Please note that all values here are machine-learned estimates of the indicated method's results, not actual calculations or measurements. Some random noise has been added.

Within the ML-estimated hybrid DFT (HSE06) approximation, the binding energy of the complex (neutral defects, energy released on pairing) for Pd at a substitutional site complexed with interstitial Zr in diamond-cubic Ge takes the value 2.0 eV.
According to ML-estimated hybrid DFT (HSE06), the binding energy of the complex (neutral defects, positive if bound) for the Bi_{Si}–Zrᵢ center in Si (elemental silicon) equals about 0.7 eV.
According to ML-estimated DFT (r2SCAN), the segregation energy (best interface site versus semiconductor bulk, negative values favour pile-up) for a substitutional Te atom at the junction of Zn (hcp) and Si (001) (remark: an idealized interface) equals about -1.9 eV.
The E_b for neutral pair from neutral constituents (energy cost of separating the pair) for the Au_Si–B_Ge pair in zinc-blende SiGe (F-43m, No. 216, an ordered alloy), according to ML-estimated hybrid DFT (HSE06), is about 0.5 eV.
Entry for Bi on Te's site next to Si on Te's site in zinc-blende CdTe (F-43m): ML-estimated hybrid DFT (HSE06) binding energy (positive if they attract) (between neutral defects) = -0.2 eV.
Here the dopant segregation energy (positive if the dopant prefers the semiconductor interior to every interface site) for a single Li interstitial located at the Si (111)/Y<sub>5</sub>Ge<sub>3</sub> (Mn5Si3 type) boundary (remark: an idealized interface) is given by ML-estimated DFT (r2SCAN) as about -0.20 eV.
Estimated dopant segregation energy (best interface site relative to the semiconductor interior, negative if the interface is preferred) for the Sc interstitial at the junction of WGe<sub>2</sub> and Ge (111) (remark: an idealized interface) (ML-estimated DFT (r2SCAN)): -1.9 eV.
Next is the V(Ge)–Co(Ge) pair in Ge, where ML-estimated hybrid DFT (HSE06) puts the association energy (energy cost of separating the pair) for neutral defects at about 1.39 eV.
If ML-estimated DFT (r2SCAN) is used for an interface holding Ti at an areal density of 8.0 nm^-2 between Au (111) and Nb-ended NbB<sub>2</sub> (0001) (remark: not checked against measurements), the resulting interfacial work of separation (both surfaces relaxed, impurity retained by the one that binds it more strongly) is 3.8 J/m².
The ML-estimated r²SCAN+rVV10 interfacial work of separation (both surfaces relaxed, impurity retained by the one that binds it more strongly) for the Au (001)/NaCl (001) boundary decorated with P at a coverage of 2/3 ML (remark: this method failed a lab check: a work of adhesion's change between two substrates) is 0.43 J/m².
ML-estimated hybrid DFT (HSE06) puts the association energy for neutral defects (isolated defects minus complex) for a beryllium substitutional on tungsten complexed with a zirconium substitutional on tungsten in 2H-WSe2 at 0.70 eV.
Using ML-estimated DFT (r2SCAN), we find that the segregation energy (negative when the best interface site is more stable than a site inside the semiconductor) for a single Mg atom replacing Ge in the interfacial region of Hf<sub>2</sub>Si (CuAl2 type)/Ge (001) (remark: an idealized interface) is -1.74 eV.
ML-estimated DFT (r2SCAN) predicts the interface segregation energy (lowest-energy interface site minus semiconductor bulk site) for Al<sub>2</sub>Si<sub>2</sub>O<sub>7</sub> on Ge (001) with Ti at an interstitial site at the interface (remark: an idealized interface; a learned potential made the glass) to be about -5.3 eV.
Estimated binding energy (positive if they attract) (between neutral defects) for a complex of a substitutional Mn dopant and the Cu interstitial in diamond-cubic germanium (ML-estimated hybrid DFT (HSE06)): about 1.9 eV.
Our ML-estimated DFT (r2SCAN) estimate of the energy of segregation (dopant at the optimal interface site minus dopant in the semiconductor) for an interstitial Zr atom sitting between the Ho<sub>0.7</sub>Si<sub>0.3</sub>O<sub>1.41</sub>N<sub>0.16</sub> film and the Ge (001) surface (remark: an idealized interface; a learned potential made the glass) is -5.3 eV.
Modelling Ga occupying one Si site at the PdGa<sub>5</sub>/Si (001) interface (remark: an idealized interface) with ML-estimated DFT (r2SCAN), one finds that the segregation energy (final minus initial energy as the dopant leaves the semiconductor interior for the best interface site) is -1.0 eV.
We report the ML-estimated DFT (r2SCAN) segregation energy (best interface site versus semiconductor bulk, negative values favour pile-up) for an interface between ZrW<sub>2</sub> and Si (001) containing one C atom in an interstitial position (remark: an idealized interface) as -2.71 eV.
Property: association energy for neutral pair from neutral constituents (isolated defects minus complex); system: the complex formed by F replacing Se and Pd at an interstitial site in ZnSe (zinc(II) selenide); ML-estimated hybrid DFT (HSE06) value: 1.6 eV.
